Wherever a method is named below, the value is a machine-learned estimate of what it would give, not a calculation or measurement. Some random noise has been added.

As for the F interstitial and Li occupying one Ge site side by side in SiGe, ordered as zinc blende (the real alloy is random) (remark: all defects neutral), the defect-defect binding energy with ML-HSE06 comes out at 1.9 eV.
For a vacancy decorated with four Al on adjacent substitutional sites in germanium with vanadium at an interstitial site attached, the ML-HSE06 interstitial detachment energy (cost of moving the added interstitial far from the cluster, all species neutral) is about 2.6 eV.
For a pair of adjacent defects in SiGe, ordered as zinc blende (the real alloy is random) comprising one vanadium atom in place of a host Ge atom and Fe on the Si sublattice (remark: all defects neutral), ML-HSE06 gives the defect-pair binding energy as about 2.86 eV.
The ML-HSE06 neutral complex binding energy for Ru occupying one Si site paired with B on a host lattice site at nearest-neighbour distance in Si is about 0.3 eV.
With exchange and correlation described by ML-HSE06, the association energy (energy released on pairing, with all species neutral) for one Pt atom in an interstitial position and the Ca_Ge substitutional defect on neighbouring sites in Ge (Fd-3m) is 1.81 eV.
For B at a site normally held by Si and the W interstitial side by side in SiGe (remark: all defects neutral), the pair binding energy at the ML-HSE06 level of theory is about 1.65 eV.
In this work, the neutral-pair binding energy for the first-neighbour pair formed by the Se_Si substitutional defect and one Zn atom in place of a host Ge atom in SiGe at the ML-HSE06 level is 2.0 eV.
If ML-HSE06 is used for silicon containing one Nb atom in an interstitial position attached to a vacancy whose nearest neighbours include one Zn, the resulting incremental binding energy (separate cluster and interstitial minus the combined complex, all neutral) is 3.0 eV.
The short answer is that the ML-HSE06 trap binding energy (last interstitial only, all species neutral, positive if trapped) for the defect in Ge made by adding the Hf interstitial to a dopant-vacancy complex of composition SV is 3.6 eV.
The predicted binding energy (cost of moving the two defects far apart, all species neutral) for a single Pt atom replacing Si adjacent to S at an interstitial site in silicon, using ML-HSE06, is 1.34 eV.
Question: For the 1NN complex of substitutional As on the Si site with the W-on-Ge substitution in SiGe, ordered as zinc blende (the real alloy is random), what is the pair binding energy (neutral charge states, negative if unbound) in ML-HSE06? Answer: 1.5 eV.
Turning to silicon containing Mo at an interstitial site attached to a dopant-vacancy complex of composition S2V, the ML-HSE06 interstitial binding energy (relative to the existing neutral cluster and a distant neutral interstitial, positive if bound) amounts to 2.1 eV.
ML-HSE06 predicts the sequential binding energy (energy with which the preformed neutral cluster holds one further neutral interstitial) for the dopant-decorated vacancy N3V in germanium with the Pt_i defect attached to be about 1.8 eV.
ML-HSE06 | substitutional Ca on the Ge site with an interstitial Hf atom as its nearest neighbour in Ge | defect-pair binding energy (all species neutral, positive for attraction) | 2.12 eV
Modelling Sb on the Ge sublattice paired with the Ag interstitial at nearest-neighbour distance in SiGe, ordered as zinc blende (the real alloy is random) (remark: all defects neutral) with ML-HSE06, one finds that the pairwise binding energy is 0.35 eV.
Estimated pair binding energy (energy of the isolated neutral defects minus that of the neutral pair) for germanium with Ga on a host lattice site sitting right next to Ag at an interstitial site (ML-HSE06): 1.0 eV.
